* triclinic Br8H2KU (P-1, #2): ML-r²SCAN+rVV10 energy of the next same-spin conduction band above the lowest conduction band 0.0 eV